| formula | space group | method | width of hyperbolic range [eV] |
|---|---|---|---|
| Sc5CdN6 | P21/m | ML-r2SCAN | 0.000 |
| La2Ir3CuGa4 intermetallic | #115 | ML-r2SCAN | 0.000 |